Approximate values: calculated results with some random noise added.

We consider the Ca-Sr pair (Ca_Hf–Sr_Hf) in monoclinic hafnium oxide (remark: the host may rearrange around Ca_Hf–Sr_Hf(0); the host may rearrange around Ca_Hf(0); the host may rearrange around Sr_Hf(0)), for which the approximate PBE0 binding energy of the complex (isolated defects minus complex) for Ca_Hf× + Sr_Hf× → (Ca_Hf–Sr_Hf)× is 0.59 eV.
With exchange and correlation described by approximate r2SCAN+rVV10, the W_sep for Fm-3m NaH(100)/P6_3mc AlN(10-10) is 1.41 J/m^2.
In the case of Ga on Zn's site next to Sn on Zn's site in wurtzite ZnO (P63mc), the binding energy of the complex (isolated defects minus complex) for neutral pair from neutral constituents from approximate hybrid DFT (HSE06) is -0.16 eV.
In the approximate r2SCAN (VASP, relaxed) description of wide model 2 of the a-Ti0.50Si0.50/Si interface with As_Si in plane 5 (site 3, 4 Si in the first shell), the ΔΦ_Bn is about -0.3 eV.
Checked the approximate DFT (r2SCAN) 3D migration barrier for vacancy-assisted diffusion of substitutional Sb on As sites in aluminum arsenide (AlAs) (q=-1) and got about 2.6 eV.
For Amm2 BaTiO3(100) on F-43m CdSe(100), the CBM of BaTiO3 relative to CdSe expected from approximate r2SCAN+rVV10 with HSE06 band edges is about 0.32 eV.
Going by approximate r2SCAN (VASP, on a learned potential's structure, cutoff ev: 450, mesh ang: 32, semicore: True), the ΔE_seg per defect for a Σ5(210) GB in Mo with S substituted at the compressed site should be about -2.16 eV.
The entry for interstitial C diffusion in rock-salt zirconium nitride records the approximate DFT (r2SCAN) 3D migration barrier as about 2.27 eV.
With approximate DFT (r2SCAN), the partition energy in Si0.75Ge0.25 relative to Si for In incorporated on Ge or Si sites at the boundary between the Si0.75Ge0.25 layer and the underlying Si(001) (1.69 × 10¹⁴ atoms per square centimeter) (remark: the alloy is an ordered stand-in) is about -0.21 eV.
